Within ML-r²SCAN, an OsSi3 gate electrode on a-SiO2 (remark: a learned potential made the glass; this method failed a lab check) is found to have an effective work function of 4.29 eV.